Surrogate-model predictions

{"compound": "MgO₂H₂(0001) on a B₆As(0001) substrate", "method": "ML-r2SCAN+rVV10", "work of separation [J m-2]": 0.4}
{"compound": "RhSi(100) on a Ba₃SnO(100) substrate", "method": "ML-r2SCAN+rVV10", "work of separation [J m-2]": 1.8}
{"compound": "fcc Co(100) on a FeNi(001) substrate", "method": "ML-r2SCAN+rVV10", "work of separation [J m-2]": 6.6}
{"compound": "Pm-3m Pd3Sn(100) on Fm-3m Pd(111)", "method": "ML-r2SCAN+rVV10", "work of separation [J m-2]": 3.4}
{"compound": "Hf₂Si(001) on a LiGa(100) substrate", "method": "ML-r2SCAN+rVV10", "work of separation [J m-2]": 2.9}
{"compound": "HfN(100) on a Sr₄P₂O(001) substrate", "method": "ML-r2SCAN+rVV10", "remark": "this method failed a lab check: work of separation", "work of separation [J m-2]": 0.8}
{"compound": "C2/m ZnV2O6(201) on P-3m1 Tm2O2S(0001)", "method": "ML-r2SCAN+rVV10", "work of separation [J m-2]": 1.1}
{"compound": "Ni₃Sn₄(001) on a BaNb₄O₆(100) substrate", "method": "ML-r2SCAN+rVV10", "work of separation [J m-2]": 2}
{"compound": "Cmcm YGe(001) on F-43m SiGe(110)", "method": "ML-r2SCAN+rVV10", "remark": "this method failed a lab check: work of separation", "work of separation [J m-2]": 1.7}
{"compound": "Cmcm CrB(021) on Pm-3m MgPd(100)", "method": "ML-r2SCAN+rVV10", "work of separation [J m-2]": 4.3}
{"compound": "CoPt(100) on a PtAl(110) substrate", "method": "ML-r2SCAN+rVV10", "work of separation [J m-2]": 3.7}
{"compound": "BaSnO₃(100) on a Sr₂Ta₂O₇(010) substrate", "method": "ML-r2SCAN+rVV10", "work of separation [J m-2]": 1.2}
{"compound": "cubic ZrO₂(111) on a KPrO₂(0001) substrate", "method": "ML-r2SCAN+rVV10", "work of separation [J m-2]": 0.5}
{"compound": "BaMoO₄(101) on a TiO₂(101) [I4₁/amd] substrate", "method": "ML-r2SCAN+rVV10", "work of separation [J m-2]": 0.9}
{"compound": "Th(100) on a ThRh₃(100) substrate", "method": "ML-r2SCAN+rVV10", "work of separation [J m-2]": 4.9}
{"compound": "Ti₅Se₄(100) on an Ag₂O(110) substrate", "method": "ML-r2SCAN+rVV10", "remark": "this method failed a lab check: work of separation", "work of separation [J m-2]": 1.9}